Formula & Symmetry & Case & Functional & Remark & Result \\
\hline
Fe$_2$GaAl$_7$SrP & P4/nmm & - & ML-DFT (r2SCAN) & - & universal anisotropy index A^U 0.17 \\
Ca$_5$Ga$_3$Ni$_5$P$_2$Pd$_5$ & Pm & - & ML-DFT (r2SCAN) & - & electronic density of states at the Fermi level N(E$_F$) 0.43 per eV per atom \\
anti-Ruddlesden–Popper Bi$_2$Ca$_4$O & - & point defect F$_\text{O}$, Δμ at the growth limit of lowest defect ΔH$_f$ & ML-r²SCAN+rVV10 with HSE06 band edges & further charges may be stable & E$_{form}$ at the VBM (q = 0) 0.5 eV \\
Mo$_3$Cr$_3$Ta$_2$ & P$\bar{1}$ & - & ML-DFT (r2SCAN) & - & electronic DOS at the Fermi energy 0.49 per eV per atom \\